Estimates from a network trained on simulations for materials that may not exist

We ran ML-r2SCAN on LaScGa7Fe4 [F-43m] and found that its ratio of bulk modulus to shear modulus is 1.79.